Output of a DFT surrogate for known or invented materials.

At the ML-r2SCAN+rVV10 level, the C-type Pr₂O₃(110)/B2 PrMg(110) interface (remark: this method failed a lab check) shows an ideal work of separation of 1.7 J/m².
At the ML-r2SCAN level, ScZrFeRu (F-43m) shows a Drude plasma energy ħΩ_p of 4.3 eV.
According to ML-r2SCAN+U, K₃Ni₂SbO₆ (R-3m) (evaluated at temperature T = 300 K) has an isotopically pure lattice thermal conductivity of 8 W/m·K.
According to ML-r2SCAN, amorphous As95Al5 oxide (remark: a learned potential made the glass) has an energy of formation (E_form) of -1.8 eV/atom.
At the ML-r2SCAN with HSE06 band edges level, HfSi on O-terminated diamond(110) (remark: this method failed a lab check) shows a Schottky barrier to the conduction band of 3.1 eV.
According to ML-r2SCAN+rVV10 with HSE06 band edges, monolayer PtS2 on Au(100) (remark: this method failed a lab check) has a Schottky barrier to the conduction band of 0.9 eV.
According to ML-r2SCAN, quasi-harmonic to first order, MgPd3Hg2 (I41/amd) has an average linear CTE at 300 K (r2SCAN) of 17 10⁻⁶/K.
According to ML-r2SCAN, Mg2RhPd3 (Cmmm) has a Drude plasma energy ħΩ_p of 4.4 eV.
At the ML-r2SCAN level, PdSi on a ZnO(10-10) substrate shows an energy per unit interface area of 0.2 J/m².
At the ML-r2SCAN level, Ta4SiC2Sb (P-6m2) shows a bulk modulus B0 of 214 GPa.
At the ML-HSE06 with spin–orbit coupling level, the GaP₁₋ₓSbₓ (x = 0.625)–InₓGa₁₋ₓAs (x = 0.5625) heterointerface, coherently strained to (001)-oriented GaAs (remark: this method failed a lab check) shows a conduction-band edge of the second layer above that of the first layer of -0.7 eV.
According to ML-PBEsol, HoTiAs (C2/m) has an electrical resistivity at 300 K of 74 micro-ohm cm.
At the ML-r2SCAN+U+rVV10 level, KAgCrCl₆ (C2) shows a predicted Eg of 0.6 eV.
According to ML-HSE06 with spin–orbit coupling, the Al₀.₂₅Ga₀.₇₅As₀.₈₇₅P₀.₁₂₅–In₀.₃₇₅Al₀.₅Ga₀.₁₂₅As heterointerface, coherently strained to (001)-oriented InP (remark: this method failed a lab check) has a conduction-band edge of the second layer above that of the first layer of 0.0 eV.
At the ML-RPBE level, the UPt₇Rh₈Se₂ (301) surface (I4/mmm) shows a S adsorption energy (RPBE) of -1.7 eV.
At the ML-r2SCAN level, LiAlSeS (Cc) shows an electron effective mass m* of 0.4 m₀.
According to ML-RPBE, the HfGaPt₂ (010) surface (Pmmn) has a S adsorption energy (RPBE) of -1.4 eV.
At the ML-r2SCAN+rVV10 level, C₁₀H₈ClN₃O₄ (P-1) shows a predicted Eg of 2.1 eV.
According to ML-HSE06, Cr₂Ru₂O₁₁ (Pmmn) has a predicted Eg of 1.6 eV.
According to an ML model of a dielectric-dependent hybrid with spin–orbit coupling, the NaTaₓSb₁₋ₓO₃ (x = 0.25)–PbTiO₃ heterointerface, coherently strained to (001)-oriented PbSnO₃ (remark: this method failed a lab check) has a valence-band edge of the first layer above that of the second layer of -1.5 eV.
According to ML-HSE06, the O vacancy (VO) in AgB₄O₆F (C2) (remark: further charges may be stable) has a (0/-) defect level above the top of the valence band of 4.2 eV.
According to ML-r2SCAN+rVV10, the BaAsS₃ (100) surface (P2₁/c) has a surface energy γ of 0.3 J/m².
According to ML-r2SCAN+rVV10, a-Sn–As–Te (13 at.% Sn, 12 at.% As and 75 at.% Te) (remark: a learned potential made the glass) has a Young's modulus of 21 GPa.
According to ML-PBEsol, Ca₃Y₂Hf₇In₂Zn₅ (I4/mmm) has a shear modulus of elasticity of 36 GPa.